Estimates for ideal, clean interfaces

According to ML-estimated r2SCAN+rVV10, an AgBr(100)/SrZn2P2(10-11) junction has an ideal work of separation (W_sep) of 0.9 J/m².

At the ML-estimated r2SCAN+rVV10 level, a ThNi2(10-11)/Al(100) junction shows an ideal work of separation (W_sep) of 3 J/m².